Surrogate-model predictions

surrogate hybrid DFT (HSE06) gives B on Hf's site next to La on Hf's site in HfZrO4 (Pc) (an ordered alloy) an E$_{b}$ (energy released on pairing) for Fermi level at the host's own trapped hole's level of 1.14 eV. ML-estimated hybrid DFT (HSE06) gives the C$_{Si}$-P$_{Si}$ complex in diamond cubic elemental silicon (Fd$\bar{3}$m, #227) an E$_{b}$ (energy released on pairing) for neutral defects of -0.09 eV. surrogate hybrid DFT (HSE06) predicts that the P$_{C}$-Mn$_{i}$ complex in 4H-carborundum has an E$_{b}$ (energy released on pairing) for Fermi energy at mid-gap of -0.33 eV. estimated hybrid DFT (HSE06) predicts that the Ni$_{Ga}$-Zr$_{Ga}$ complex in hexagonal gallium(III) nitride has an E$_{b}$ (energy released on pairing) for (Ni$_{Ga}$–Zr$_{Ga}$)[0] formed from Ni$_{Ga}$[-1] + Zr$_{Ga}$[+1] of 0.47 eV. surrogate hybrid DFT (HSE06) gives the Mo$_{Ga}$-Sr$_{Ga}$ complex in beta-gallia (C2/m, #12) an E$_{b}$ (energy released on pairing) for Fermi level at the host's own trapped hole's level of 0.27 eV. ML-estimated hybrid DFT (HSE06) gives the F$_{P}$-Zr$_{Ga}$ complex in zinc-blende gallium(III) phosphide (F$\bar{4}$3m, #216) an E$_{b}$ (energy released on pairing) for (F$_{P}$–Zr$_{Ga}$)[+3] formed from F$_{P}$[+2] + Zr$_{Ga}$[+1] of -0.2 eV. surrogate hybrid DFT (HSE06) predicts that the I$_{N}$-Al$_{i}$ complex in wurtzite aluminium nitride (P6$_{3}$mc, #186) has an E$_{b}$ (energy released on pairing) for (I$_{N}$–Al$_{i}$)[+4] formed from I$_{N}$[+2] + Al$_{i}$[+2] of -1.59 eV. ML-hybrid DFT (HSE06) gives the W$_{Zr}$-F$_{i}$ complex in baddeleyite (zirconium oxide) an E$_{b}$ (energy released on pairing) for (W$_{Zr}$–F$_{i}$)[-2] formed from W$_{Zr}$[-1] + F$_{i}$[-1] of -0.05 eV. ML-estimated hybrid DFT (HSE06) gives Na on Hf's site next to Se on O's site in monoclinic HfO2 (P21/c) an E$_{b}$ (energy released on pairing) for (Na$_{Hf}$–Se$_{O}$)[-3] formed from Na$_{Hf}$[-3] + Se$_{O}$[0] of 0.77 eV. ML-predicted hybrid DFT (HSE06) gives the Ga$_{Y}$-Mo$_{Y}$ complex in cubic yttrium(III) oxide an E$_{b}$ (energy released on pairing) for (Ga$_{Y}$–Mo$_{Y}$)[+3] formed from Ga$_{Y}$[0] + Mo$_{Y}$[+3] of 0.64 eV. surrogate hybrid DFT (HSE06) predicts that the Si$_{S}$-S$_{i}$ complex in 2H-molybdenum(IV) sulfide has an E$_{b}$ (energy released on pairing) for Fermi energy at the valence band edge of 2 eV. estimated hybrid DFT (HSE06) gives the Ca$_{Sr}$-C$_{i}$ complex in tetragonal strontium titanium oxide (I4/mcm, #140) an E$_{b}$ (energy released on pairing) for Fermi level at the host's own trapped hole's level of 0.41 eV. ML-predicted hybrid DFT (HSE06) predicts that the Fe$_{i}$-Na$_{i}$ complex in alpha-quartz silicon dioxide has an E$_{b}$ (energy released on pairing) for neutral defects of 1.11 eV. estimated hybrid DFT (HSE06) predicts that the Ga$_{Ge}$-H$_{i}$ complex in zinc-blende Si$_{0.5}$Ge$_{0.5}$ (F$\bar{4}$3m, #216) (ordered mixed crystal) has an E$_{b}$ (energy released on pairing) for (Ga$_{Ge}$–H$_{i}$)[-2] formed from Ga$_{Ge}$[-1] + H$_{i}$[-1] of -0.33 eV. ML-estimated hybrid DFT (HSE06) predicts that In on Ge's site next to Mo on Ge's site in diamond-cubic Ge (Fd-3m) has an E$_{b}$ (energy released on pairing) for (In$_{Ge}$–Mo$_{Ge}$)[+1] formed from In$_{Ge}$[-1] + Mo$_{Ge}$[+2] of 0.95 eV. surrogate hybrid DFT (HSE06) predicts that the B$_{Al}$-Ni$_{Al}$ complex in theta-aluminium oxide has an E$_{b}$ (energy released on pairing) for neutral defects of 0.22 eV. ML-hybrid DFT (HSE06) predicts that the Nb$_{Ti}$-S$_{O}$ complex in anatase (titania) has an E$_{b}$ (energy released on pairing) for neutral defects of -0.12 eV. estimated hybrid DFT (HSE06) predicts that the Ti$_{Ga}$-Cr$_{i}$ complex in InGaZnO$_{4}$ (indium gallium zinc oxide) (P2/m, #10) (ordered mixed crystal) has an E$_{b}$ (energy released on pairing) for (Ti$_{Ga}$–Cr$_{i}$)[+2] formed from Ti$_{Ga}$[+1] + Cr$_{i}$[+1] of -0.31 eV. surrogate hybrid DFT (HSE06) gives Zn on Hf's site next to interstitial N in HfSiO4 (I41/amd) an E$_{b}$ (energy released on pairing) for (Zn$_{Hf}$–N$_{i}$)[+3] formed from Zn$_{Hf}$[0] + N$_{i}$[+3] of 2.14 eV. ML-estimated hybrid DFT (HSE06) predicts that the As$_{O}$-W$_{Cu}$ complex in cuprite dicopper oxide has an E$_{b}$ (energy released on pairing) for (As$_{O}$–W$_{Cu}$)[0] formed from As$_{O}$[-1] + W$_{Cu}$[+1] of 1.16 eV. ML-hybrid DFT (HSE06) gives the Ca$_{Si}$-V$_{N}$ complex in β-trisilicon tetranitride an E$_{b}$ (energy released on pairing) for (Ca$_{Si}$–V$_{N}$)[+2] formed from Ca$_{Si}$[+1] + V$_{N}$[+1] of 3.76 eV. surrogate hybrid DFT (HSE06) gives Cd on B's site next to La on B's site in BN (F-43m) an E$_{b}$ (energy released on pairing) for neutral defects of 0.87 eV. ML-predicted hybrid DFT (HSE06) gives Cu on Cd's site next to interstitial Co in zinc-blende CdTe (F-43m) an E$_{b}$ (energy released on pairing) for (Cu$_{Cd}$–Co$_{i}$)[0] formed from Cu$_{Cd}$[-1] + Co$_{i}$[+1] of 0.49 eV. surrogate hybrid DFT (HSE06) predicts that Cd on Zn's site next to Cd on Zn's site in zinc-blende ZnSe (F-43m) has an E$_{b}$ (energy released on pairing) for neutral defects of 0.05 eV.